Estimated by a model fitted to DFT

Crystal & Functional & Remark & Result \\
\hline
Co$_{2}$FeAl(111) grown on Nb(100) & surrogate r2SCAN+rVV10 & - & separation work 5.05 J m⁻² \\
Ni(111)/TaN-terminated ε-Fe2N-type Ta$_{2}$N(11$\bar{2}$1) interface & surrogate r2SCAN+rVV10 & this method has passed no lab check, and failed one on pairs that react & ideal work of separation (W$_{sep}$) 4.48 J m⁻² \\
TbZn(100) grown on Ta$_{5}$Si$_{3}$(110) & surrogate r2SCAN+rVV10 & - & separation work 3.62 J m⁻² \\
Co$_{2}$Si(101) grown on LaSeF(10$\bar{1}$2) & surrogate r2SCAN+rVV10 & this method failed a lab check: work of separation & separation work 1.75 J m⁻² \\
CoAl(110) grown on LaGa$_{2}$(10$\bar{1}$1) & surrogate r2SCAN+rVV10 & - & separation work 2.58 J m⁻² \\
P6/mmm YB2(10-11) on P63/mmc Ti3Al(0001) & surrogate r2SCAN+rVV10 & - & separation work 3.45 J m⁻² \\
NbIr$_{3}$(111) grown on Zr$_{2}$InN(0001) & surrogate r2SCAN+rVV10 & - & separation work 5.37 J m⁻² \\
HfC(100) grown on KF(100) & surrogate r2SCAN+rVV10 & this method failed a lab check: work of separation & separation work 0.38 J m⁻² \\
Be(0001) grown on Sr$_{2}$NI(0001) & surrogate r2SCAN+rVV10 & this method failed a lab check: work of separation & separation work 0.17 J m⁻² \\
I4/mcm Fe2B(001) on I4/m Ti5Se4(100) & surrogate r2SCAN+rVV10 & - & separation work 2.11 J m⁻² \\
Pm-3m FeCo(110) on P4/mmm Ba2Nb5O9(001) & surrogate r2SCAN+rVV10 & - & separation work 2.17 J m⁻² \\
Zn(0001) grown on NiMnSb(110) & surrogate r2SCAN+rVV10 & - & separation work 1.7 J m⁻² \\